ML estimates for materials that may not exist (not calculations).

When a (01-12)-oriented surface of WSc2O6 [R32] is calculated with ML-r2SCAN meta-GGA, the estimated gap at face is 3.16 eV. When ZnW3 [Cmcm] is calculated with ML-r2SCAN meta-GGA, the interband ε2 (5 eV) is 17.1. We ran ML-r2SCAN meta-GGA on Tc8IrY2 [P4/mmm] and found that its interband ε2 (1 eV) is 65. We ran ML-r2SCAN meta-GGA on Fe3Mn2KO12 [C2/c] and found that its volume is 13.0 Å³ per atom. We ran ML-r2SCAN meta-GGA on Ir2Sn21Ni3Co14Ca4 [Pm] and found that its transverse sound speed is 2.51 km/s. We ran ML-r2SCAN meta-GGA on Fe4CaSrO8 [Imm2] and found that its largest thickness coupling k2 is 5.03 %. We ran ML-r2SCAN+U on Zr6O11 [P-1] and found that its estimated least direct gap slope with log volume is 1.44 eV. We ran ML-r2SCAN meta-GGA on Ti(TeO4)2 [R3] and found that its Poisson ratio is 0.180.